Properties predicted by machine learning (not simulated directly):

ML-r2SCAN+U gives monoclinic Ag1 F12 Fe4 in C2/m a longitudinal sound speed of 5.40 km/s.
ML-r2SCAN meta-GGA gives hexagonal N2 Rh1 Ti6 in P63/mmc a longitudinal sound speed of 7.19 km/s.
ML-r2SCAN meta-GGA gives tetragonal ordered Mg0.5Zn0.5Pd2Al in P4/mmm a longitudinal sound speed of 5.06 km/s.
ML-r2SCAN meta-GGA predicts that SrCaZn2Si2 in P-3m1 has a longitudinal sound speed of 5.46 km/s.
ML-r2SCAN meta-GGA gives rhombohedral KNO3 (potassium nitrate) in R-3c a longitudinal sound speed of 4.05 km/s.
ML-r2SCAN meta-GGA predicts that Sc5Mn5Fe4Au2 in R-3m has a longitudinal sound speed of 4.85 km/s.
ML-r2SCAN meta-GGA predicts that tetragonal Al4 Pt1 in I4/m has a longitudinal sound speed of 5.33 km/s.
ML-r2SCAN meta-GGA gives monoclinic Al3 Ca1 La1 O1 S6 in P21 a longitudinal sound speed of 5.94 km/s.
ML-r2SCAN meta-GGA gives monoclinic Hf6 O1 in C2/m a longitudinal sound speed of 4.23 km/s.
ML-r2SCAN+rVV10 predicts that La11Zr2ScBi12As2 in Pm has a longitudinal sound speed of 3.51 km/s.
ML-r2SCAN meta-GGA predicts that orthorhombic Mn1 Ru1 Si2 Sr1 in Immm has a longitudinal sound speed of 5.41 km/s.
ML-r2SCAN meta-GGA gives Ni3Pd in I4/mmm a longitudinal sound speed of 5.57 km/s.
ML-r2SCAN meta-GGA gives Zr2RhGa in P4/mmm a longitudinal sound speed of 4.75 km/s.
ML-r2SCAN+U predicts that orthorhombic Mn3 P3 Sr1 Te12 in Imma has a longitudinal sound speed of 2.82 km/s.
ML-r2SCAN meta-GGA predicts that IrTi3Al4 in R3 has a longitudinal sound speed of 6.39 km/s.
ML-r2SCAN+U predicts that CrGe5(ZnO4)6 in P1 has a longitudinal sound speed of 5.27 km/s.
ML-r2SCAN meta-GGA gives tetragonal As4 Hf2 La2 Pd1 Si5 in I4/mmm a longitudinal sound speed of 4.99 km/s.
ML-r2SCAN+rVV10 predicts that trigonal Bi6 Ni2 S15 Te2 in P3m1 has a longitudinal sound speed of 3.20 km/s.
ML-r2SCAN meta-GGA predicts that tetragonal ordered MgTa2.5Nb2.5Al6 in P4/nmm has a longitudinal sound speed of 5.84 km/s.
ML-r2SCAN meta-GGA gives tetragonal ordered Ce3In0.5Ga0.5 in P4/mmm a longitudinal sound speed of 3.17 km/s.
ML-r2SCAN meta-GGA predicts that orthorhombic Cd1 Cu2 O3 in Cmmm has a longitudinal sound speed of 5.21 km/s.
ML-r2SCAN meta-GGA predicts that monoclinic Ga2 Ti1 in C2/m has a longitudinal sound speed of 5.58 km/s.
ML-r2SCAN meta-GGA predicts that hexagonal Al1 Hf4 O2 Sn1 in P-6m2 has a longitudinal sound speed of 4.73 km/s.
ML-r2SCAN meta-GGA gives trigonal In1 La2 Zn16 in P-3m1 a longitudinal sound speed of 4.62 km/s.
ML-r2SCAN meta-GGA predicts that trigonal Ga2 Mn3 Si2 V1 in P3m1 has a longitudinal sound speed of 6.25 km/s.
ML-r2SCAN meta-GGA predicts that tetragonal Ba1 Mn1 Ni1 Si2 in I-4m2 has a longitudinal sound speed of 4.70 km/s.
ML-r2SCAN meta-GGA predicts that tetragonal Al4 In2 Mg13 Ta12 Tc15 in P4/mmm has a longitudinal sound speed of 4.89 km/s.
ML-r2SCAN meta-GGA predicts that triclinic Ce1 In2 Mg1 Y1 in P-1 has a longitudinal sound speed of 4.01 km/s.
ML-r2SCAN meta-GGA gives Fe2RhO2(SeO4) in C2/c a longitudinal sound speed of 5.88 km/s.
ML-r2SCAN+U predicts that monoclinic Cl4 K1 Mo1 O1 in P21/c has a longitudinal sound speed of 3.07 km/s.
ML-r2SCAN+rVV10 gives tetragonal In2 N1 Sb1 in P-4m2 a longitudinal sound speed of 4.11 km/s.
ML-r2SCAN+rVV10 predicts that trigonal Cu1 F5 H14 Nd2 Pd4 in P-3m1 has a longitudinal sound speed of 3.97 km/s.